According to ML-DFT-r2SCAN, one vanadium and one silver atom with their lattice sites swapped in cubic Ag<sub>2</sub>VMg in #216 (charge: 0) has a swap energy ΔE<sub>swap</sub> for two nearby atoms of 0.67 eV. At the ML-r2SCAN+rVV10 level, K3LaBi2Te6 in C2/m shows a predicted energy gap of 2.11 eV.